ML-r2SCAN+rVV10 predicts that orthorhombic ordered BeCd₄.₅Hg₀.₅S₆ (Imma) (at 300 K) has an isotopically pure lattice thermal conductivity of 1.48 W/(m K).
ML-r²SCAN gives orthorhombic K₂Si₂S₅ (Cmcm) (at 300 K) an isotopically pure lattice thermal conductivity of 0.53 W/(m K).
ML-r²SCAN gives BeAlBO4 (I-4) a mean lattice thermal conductivity with one isotope of each element at 300 K by the Boltzmann equation in r2SCAN of 65 W/(m K).
ML-r²SCAN predicts that trigonal PdThSe₂ (P3m1) has a mean lattice thermal conductivity with one isotope of each element at 300 K by the Boltzmann equation in r2SCAN of 1.42 W/(m K).
ML-r2SCAN+U+rVV10 predicts that NiAl2Br8 (C2/c) (at 300 K) has an isotopically pure lattice thermal conductivity of 0.69 W/(m K).
ML-r²SCAN predicts that tetragonal CaCu₂SiS₄ (I-42m) (at 300 K) has an isotopically pure lattice thermal conductivity of 1.52 W/(m K).
ML-r2SCAN+rVV10 gives tetragonal AuLi₂TaAs₄ (P-42m) a mean lattice thermal conductivity with one isotope of each element at 300 K by the Boltzmann equation in r2SCAN of 2.80 W/(m K).
ML-r2SCAN+rVV10 gives triclinic Mg₅Nb₂SnN₈ (P-1) (temperature: 300) a mean lattice thermal conductivity with one isotope of each element at 300 K by the Boltzmann equation in r2SCAN of 9.3 W/(m K).
ML-r²SCAN predicts that monoclinic Cu₂SiO₄ (Pc) (temperature: 300) has a mean lattice thermal conductivity with one isotope of each element at 300 K by the Boltzmann equation in r2SCAN of 7.3 W/(m K).
ML-r²SCAN predicts that Mg4SiGeO8 (Fd-3m) has a mean lattice thermal conductivity with one isotope of each element at 300 K by the Boltzmann equation in r2SCAN of 24.0 W/(m K).
ML-r²SCAN gives Na2ZnGeO4 (Pc) a mean lattice thermal conductivity with one isotope of each element at 300 K by the Boltzmann equation in r2SCAN of 6.6 W/(m K).
ML-r2SCAN+rVV10 gives orthorhombic PbPtSe₃ (Pnma) (temperature: 300) a mean lattice thermal conductivity with one isotope of each element at 300 K by the Boltzmann equation in r2SCAN of 2.46 W/(m K).